Rough figures, taken from calculations and perturbed at random

We ran approximate HSE06 on Al on Si's site in HfSiO4 in I41/amd and found that its transition level below conduction band (+1/0) is 7.14 eV. We ran approximate HSE06 on a complex of scandium substituting for gallium and a gallium atom at an interstitial site in hexagonal GaN (remark: Sc_Ga–Ga_i(+1) has rearranged away from the named sites; the host may rearrange around Sc_Ga–Ga_i(-1)) and found that its location of ε(+1/-1) above the valence band edge is 2.57 eV. We ran approximate HSE06 on Al on Ge's site next to interstitial Li in germanium and found that its binding energy of the neutral pair is 0.8 eV. We ran approximate HSE06 on Sn on In's site next to Zn on In's site in zinc-blende InP and found that its binding energy with pair and constituents neutral is 1.93 eV. When the 1NN complex of Ca at a site normally held by Hf with substitutional Sc on the Hf site in monoclinic HfO2 is calculated with approximate HSE06 (remark: the host may rearrange around Ca_Hf–Sc_Hf(-1)), the CBM-referenced depth of ε(-1/-3) is 3.77 eV. When an extra Si atom between lattice sites in the first coordination shell of substitutional As on the Si site in silicon is calculated with approximate HSE06, the binding energy (positive if they attract) (As_Si(+1) + Si_i(+2) → As_Si–Si_i(+3)) is -0.39 eV. When the nearest-neighbour configuration of Ge on the Si sublattice and a vacant C site in 4H-SiC is calculated with approximate HSE06, the energy of the 0/-1 transition below the conduction band bottom is 0.59 eV. We ran approximate HSE06 on Be substituting for Al paired with a Li_Al substitution in w-AlN and found that its binding energy (positive if they attract) (Fermi level at mid-gap) is -1.23 eV. When the +1 state of interstitial Ag in GaSb (zinc-blende) is calculated with approximate r2SCAN, the activation energy for migration (in all three dimensions) is 0.25 eV. When a complex of C at an O site and S substituting for O in quartz (SiO2) in P3221 is calculated with approximate HSE06, the thermodynamic charge transition level (+1/0) from the valence band is 3.71 eV. We ran approximate HSE06 on the Si_Al-H_i complex in theta-Al2O3 and found that its binding energy with pair and constituents neutral is 4.3 eV. We ran approximate HSE06 on a H atom at an interstitial site beside W at a Mo site in 2H-MoS2 and found that its E_B (neutral) is 0.2 eV. We ran approximate HSE06 on Si on Al's site next to a vacancy of O in rhombohedral LaAlO3 in R-3c and found that its position of the +3/+2 level above the VBM is 3.81 eV. When the O_P-V_P complex in zinc-blende GaP in F-43m is calculated with approximate HSE06 (remark: O_P–v_P(-1) can rearrange into a lower defect; the host may rearrange around O_P–v_P(-1); O_P–v_P(-2) can rearrange into a lower defect; O_P–v_P can rearrange into a lower defect), the E(-1/-2) − E_VBM is 1.58 eV. We ran approximate HSE06 on a nearest-neighbor pair of a H_i interstitial and As on the Te site in zinc-blende CdTe and found that its neutral binding energy is 2.59 eV. We ran approximate HSE06 on the S-on-As substitution paired with B occupying one Ga site at nearest-neighbour distance in zinc-blende GaAs and found that its binding energy in the neutral charge state is -0.47 eV. When a complex of one Y atom in place of a host Zr atom and the O vacancy at nearest-neighbour separation in HfZrO4 in Pc (an ordered alloy) is calculated with approximate HSE06, the stabilization energy of the pair in Y_Zr(-1) + v_O(+1) → Y_Zr–v_O(0) is 0.57 eV. We ran approximate HSE06 on the Mo_W-H_i pair in 2H-WS2 and found that its transition level below conduction band (0/-1) is 0.73 eV. When silicon substituting for boron next to an extra, interstitial hydrogen atom in cubic BN is calculated with approximate HSE06, the binding energy for all-neutral constituents is 4.2 eV. We ran approximate HSE06 on the Al_Sn substitutional defect directly beside substitutional In on the Sn site in rutile SnO2 in P42/mnm (remark: Al_Sn–In_Sn(+2) can rearrange into a lower defect; the host may rearrange around Al_Sn–In_Sn(+2)) and found that its binding energy of the +2 complex is 0.65 eV. We ran approximate HSE06 on the In vacancy paired with a F atom at an interstitial site in bixbyite In2O3 (remark: v_In–F_i(0) can rearrange into a lower defect; the host may rearrange around v_In–F_i(0); v_In–F_i can rearrange into a lower defect; F_i can rearrange into a lower defect) and found that its complex binding energy with E_F at mid-gap is 0.53 eV. When Ge on Ga's site next to interstitial H in β-Ga2O3 is calculated with approximate HSE06, the binding energy in the neutral charge state is 0.85 eV. When O vacancy in m-ZrO2 is calculated with approximate HSE06, the ε(0/-1) − E_V is 4.67 eV. When a complex of interstitial H and the Sr monovacancy at nearest-neighbour separation in tetragonal SrTiO3 in I4/mcm is calculated with approximate HSE06 (remark: sensitive to the host's soft mode; the perfect host can distort, which the reference lacks; the host may rearrange around v_Sr(0)), the binding energy (positive if they attract) (between neutral defects) is 3.19 eV.